formula; symmetry; system; functional; ΔEf [eV]
Ba2AuAl2; No. 15; neutral Au-site vacancy (V_Au), Au-rich chemical potentials; ML-r²SCAN; 2.28